These calculated values have been blurred a little, so none is exact.

Applied to α-cristobalite-structured SiO2(101) covered by Re(0001), approximate r2SCAN+rVV10 with HSE06 band edges gives the electron barrier as about 3.35 eV.
Based on approximate HSE, the shift of the band offsets (AlAs less GaAs) for the In-for-Al or In-for-Ga substitution at the heterointerface of AlAs on (001)-oriented GaAs (2D concentration of 1.56×10¹⁴ atoms per cm²) is estimated at 0.01 eV.
Within the approximate r²SCAN approximation, the upper bound on the migration barrier (in all three dimensions) for interstitial hydrogen diffusion in bulk 2H-WSe2 (singly positive) takes the value 1.69 eV.
Within approximate r²SCAN, the migration barrier (within the (0 0 1) plane) for Co migration by the interstitial mechanism in WSe2 (P63/mmc, bulk 2H, charge +1, unpaired electrons: 2) comes to 0.3 eV.
